# Values estimated by a neural network for known or invented materials (not simulated directly)

- Ti3Cu electrode on a-HfO2, interfacial oxygen 7 nm⁻²: ML-DFT (r2SCAN) (remark: a learned potential made the glass; this method failed a lab check) effective work function 3.66 eV